These calculated values have been blurred a little, so none is exact

We ran approximate HSE06 on the Ti interstitial with charge +2 in cuprite Cu2O (remark: At the lowest form or the saddle a carrier is only weakly bound, and spreads over much of the supercell; The lowest form's or the saddle's largest moves, in the smaller cell and then in HSE06, add up to over 0.8 Å, so HSE06's value is less sure; At the highest saddle the closed shell isn't the lowest electronic state) and found that its migration barrier (in all three dimensions) is 0.95 eV.